Predictions of a model fitted to DFT for materials that may not exist (not first-principles results).

orthorhombic Zr2TiW in No. 65; ML-r2SCAN; reflectivity at the bottom of the spectral dip: 47.5 %
TiMn7Si2Sn2 in P4/mmm, (101) surface; ML-r2SCAN; tensile surface stress τ averaged over in-plane directions: 0.82 N/m
monoclinic Ge4H6Mn2O6 in No. 14; ML-r2SCAN+U+rVV10; ω_max: 3031 cm⁻¹
tetragonal Ca4AsPS in No. 107; ML-r2SCAN + spin-orbit coupling; r2SCAN+SOC band gap: 1.50 eV
MoO3 in Pbcn, interstitial Cu, in the growth that favours it most; ML-r2SCAN with HSE06 band edges (remark: further charges may be stable); formation energy in the +1 charge state with the Fermi level at the valence band maximum: -1.66 eV
tetragonal Sr2ZrSe4 in No. 139; ML-r2SCAN+rVV10; estimated volume deformation potential of the minimum direct band gap: 2.12 eV
orthorhombic La3Ag2N in No. 65; ML-r2SCAN; total density of states (TDOS) at EF: 0.65 per eV per atom
tetragonal FeGa2Sn in No. 123; ML-r2SCAN; atomization energy per atom: 3.27 eV/atom
tetragonal Ba2Eu3Cu2Mn2O12 in No. 139; ML-r2SCAN+U; interconnect figure of merit ρλ: 64.3 ×10⁻¹⁶ Ω m²
Sc3RuC4 in C2/m; ML-r2SCAN; ωp,min: 1.78 eV
rhombohedral K2O in No. 166; ML-r2SCAN+rVV10; Pugh's ratio B/G: 2.41
trigonal Y3Mg10GaCo3Pt5 in No. 164; ML-r2SCAN; dip position in the reflection spectrum: 469 nm
Nd2NiAgC in P4/mmm; ML-r2SCAN; transverse sound velocity: 2.34 km s⁻¹
Rb2Hf3OF12 in R-3m, at 300 K; ML-r2SCAN; percentage contribution of four-phonon processes to the scattering of heat-carrying phonons: 10.8
triclinic Cs8Na2In2OS7 in No. 1; ML-r2SCAN+rVV10 shifted to the HSE06 gap; 589 nm birefringence: 0.051
HfZrSi4 in Amm2; ML-r2SCAN; elastic modulus c11: 273 GPa
hexagonal Ba3FeB9O18 in No. 176; ML-r2SCAN shifted to the HSE06 gap; refractive index in the long-wavelength limit: 1.69
tetragonal Co3Al2 in No. 127; ML-r2SCAN; ω_max: 413 cm⁻¹
hexagonal La6MnSb2 in No. 189; ML-r2SCAN+rVV10; reflectivity at 550 nm: 45.8 %
monoclinic PtAg2Cu in No. 12; ML-r2SCAN; (ρλ)_max (worst transport axis): 12.7 ×10⁻¹⁶ Ω m²
monoclinic YZr3Cu7B3Rh in No. 8; ML-r2SCAN; atomization energy per atom with SOC: 5.15 eV/atom
tetragonal Mn4Ni5Zn in No. 123; ML-r2SCAN; Pugh's ratio B/G: 1.96
Be6SiO8 in Pmn21; ML-r2SCAN; phonon contribution to the Helmholtz free energy (T = 600 K): 62 meV per atom
monoclinic YHf3Mo20 in No. 11; ML-r2SCAN; average volume per atom: 16.8 Å³ per atom